Estimates, from a fitted model

For each compound: ML-estimated thermal conductivity k [W/mK]; ML-estimated hardness [GPa]; ML-estimated Young's modulus [GPa]
K2Ni3WO7 is 3.2 5.2 100
LiIn0.04Ga1.96AgSe4 is 1.2 2.4 50
CdSnAsP is 4.5 4.0 69
La6Ge2Se14Pt is 0.75 3.7 67
Cs2HgS2 is 0.63 0.75 19
LiAgGa2O4 is 4.5 5.9 120
ordered Co2Ge0.25Sn0.75 is 12 6.4 180
Eu0.95P1.97Zn2As0.03 is 3.9 5.1 110
Y4GaTe7 (P-3m1) is 1.0 2.2 53
Te2As2Se (R-3m) is 1.1 1.3 55
K2SrSiO4 (P213) is 1.5 3.3 71
Si3SP4 is 9 7.0 90
NaTl2Br3 is 0.36 0.23 20
Cu3NbS3.81Se0.19 is 3.5 3.4 63
Rb3Bi2Br6Cl3 is 0.27 0.51 19
NiSSn is 2.8 5.2 130